Machine-learning estimates, not calculations

- 4H-SiC, Al_C–Zn_Si pair: estimated HSE06 binding energy E_b for Al_C^0 + Zn_Si^2- -> (Al_C–Zn_Si)^2- (> 0 is attractive) 0.75 eV
- GaAs, Ga_As–Mg_Ga pair: ML-estimated HSE06 binding energy E_b for Ga_As^0 + Mg_Ga^- -> (Ga_As–Mg_Ga)^- (> 0 is attractive) 0.36 eV
- rutile SnO2, I_O–N_O pair: ML-HSE06 binding energy E_b for I_O^+ + N_O^- -> (I_O–N_O)^0 (> 0 is attractive) 0.84 eV
- TiO2 in P42/mnm, Zn migration by the vacancy mechanism, rutile, on Ti's site, paired with a vacancy of Ti, charge -4: surrogate r2SCAN migration barrier 1.76 eV
- 2H-MoS2 in P63/mmc, Cu_Mo–S_Mo pair: estimated HSE06 (remark: shallow levels aren't counted) (3−/2−) charge transition level above the VBM 1.25 eV
- AlN, Ag hopping between interstitial positions, q = 0: ML-r2SCAN migration barrier 0.63 eV
- rutile GeO2, Ba_Ge–Y_Ge pair: estimated HSE06 binding energy E_b for Ba_Ge^- + Y_Ge^- -> (Ba_Ge–Y_Ge)^2- (> 0 is attractive) 0.26 eV
- Ge, Mn_i–N_i pair: estimated HSE06 binding energy E_b for Mn_i^+ + N_i^0 -> (Mn_i–N_i)^+ (> 0 is attractive) 1.65 eV
- monoclinic HfO2 in P21/c, Li_Hf–Ta_Hf pair: ML-HSE06 (remark: shallow levels aren't counted) (0/+) charge transition level above the VBM 0.93 eV
- ZnO, Te_O–V_O pair: ML-estimated HSE06 binding energy E_b for Te_O^0 + V_O^2+ -> (Te_O–V_O)^2+ (> 0 is attractive) 0.58 eV
- monoclinic ZrO2, S_O–Cr_i pair: ML-estimated HSE06 (remark: shallow levels aren't counted) (2−/−) charge transition level above the VBM 5.1 eV
- cuprite Cu2O, F_O–Cu_i pair: surrogate HSE06 binding energy E_b for F_O^- + Cu_i^+ -> (F_O–Cu_i)^0 (> 0 is attractive) 1.48 eV
- tetragonal SnO, K_Sn–Li_i pair: ML-estimated HSE06 binding energy E_b for K_Sn^- + Li_i^+ -> (K_Sn–Li_i)^0 (> 0 is attractive) 0.37 eV
- zinc blende SiGe, Se_Ge–V_Si pair, ordered alloy: estimated HSE06 binding energy E_b for Fermi level at the conduction band minimum (> 0 is attractive) 2.6 eV
- cubic Y2O3, Ca_Y–W_Y pair: ML-predicted HSE06 binding energy E_b for Ca_Y^- + W_Y^2- -> (Ca_Y–W_Y)^3- (> 0 is attractive) -0.39 eV
- ZrSiO4 in I41/amd, B on Si's site next to Cl on O's site: estimated HSE06 binding energy E_b for neutral defects (> 0 is attractive) 6.45 eV